Machine-learning estimates, not calculations

{"compound": "SiC", "space_group": "F-43m", "system": "molybdenum migration by the vacancy mechanism, 3C, on C's site, paired with a vacancy of C, charge +1", "method": "ML-r2SCAN", "migration energy [eV]": 5.59}
{"compound": "zinc-blende GaP", "system": "single Na interstitial as a nearest neighbour of Ba at a site normally held by Ga", "method": "ML-predicted HSE06", "remark": "shallow levels aren't counted", "E(+1/0) − E_VBM [eV]": 0.23}